Estimates, from a fitted model

Under ambient conditions, F has an ML-estimated ionization energy of 12.40 eV.